Estimates, from a fitted model

Each compound, then its ML-estimated formation enthalpy [eV/atom]
K₀.₀₁₂Li₀.₃₈₈WO₃ is -2.22
Br7 K12 La1 O4 is -1.97
O4 Si1 Te1 (I4₁/amd, tetragonal) is -2.09
Al1 Co4 La1 is -0.25
La3 O4 is -3.71
F1 O4 Rb1 (I4₁/amd, tetragonal) is -0.99
zirconium(IV) iodide is -1.01
F7 Ir1 is -1.34
F5RbTi is -3.48
Lu1 Mo6 Te8 is -0.46
Ca1 Sn2 is -0.51
Fe2Si3F18 is -3.07
Ag1 Rb1 S1 is -0.79
GdBa0.15Ni0.85O2.968 is -2.62
Ga1 Ge1 Mo1 is -0.21
Be1 O4 Te1 is -1.75
Cu3 Rh1 is -0.01
Ag1 Rb2 Te2 (I4/mmm, tetragonal) is -0.83
Na3TlCuS3O13 is -1.65
Co2 Hg1 Mg1 is 0.00
Ag3 Pb1 is 0.02
lutetium oxide fluoride is -4.18
Fe1 Si3 is -0.24
Rb4HgBr6 is -1.64